# Estimates from a network trained on simulations

compound	space group	theory	bulk modulus K [GPa]
Li4V3B3	Im-3m	ML-r2SCAN meta-GGA	59
BaZnAs₂O₅	Cmcm	ML-r2SCAN+U	48.5
Na₂₈NpSn₁₄H₁₀	P1	ML-r2SCAN meta-GGA	20.1
Hf₅Zr₂Nb₃S₄	Pmmm	ML-r2SCAN meta-GGA	139
Hf₂ReAl	Fm3̄m	ML-r2SCAN meta-GGA	170
Pd₁₃Sb₂	Fmmm	ML-r2SCAN meta-GGA	170
RbCu3Se2	C2/m	ML-r2SCAN meta-GGA	42.0
La₅Ga₂Bi₂Sb	Pmn2₁	ML-r2SCAN+rVV10	55